Estimates, from a fitted model

For each compound: ML-estimated volume per atom [Å³]; ML-estimated enthalpy of formation [eV/atom]
PbSbSe3Tl: 29 -0.37
Li7MnTl4 (#218): 18.9 -0.20
Ho1.98Er0.02Br3N (#88): 26 -2.1
Dy3B6Rh8: 13.0 -0.75
Li3YBr6: 26 -2.0
NdSeF: 19.5 -3.2
GeH14C6Te2F4: 11.6 -0.43
O20Sb12Sn: 16.3 -1.5
ReBaClO4: 18.5 -2.3
K2O3Tb (#36): 18.1 -2.6
YNdGe2O7: 13.5 -2.9
Sr3Y4MoO12: 14.3 -3.4
Li0.99Na0.01NiO2: 9.5 -1.5
Y3Co29Si4B10: 10.7 -0.40
Bi10Pb6O21: 18.0 -1.2
ErInCo: 19.9 -0.39
Na3Al13S21: 21 -1.4
NiH8SO8: 8.6 -1.2
MoH8C4I4O2: 17.2 -0.32
GdSi2: 18.6 -0.61
H11I5N2F3 (#2): 16.7 -0.69
KAs0.9P0.1F6: 14.4 -2.6
BaSm4O7: 15.9 -3.7
KNbPbS4: 26 -1.0
RbTeRh: 30 -0.57
BaNdW2O8: 14.3 -2.9
LiSCN (#62): 17.5 -0.38
Li2ZnSiO4: 10.3 -2.6
C10H6Br2CuCl4N2: 15.0 -0.12
Cs2CeI6: 47 -1.7
Ru4S3Cl2: 17.6 -0.53
Ni4B5: 8.0 -0.25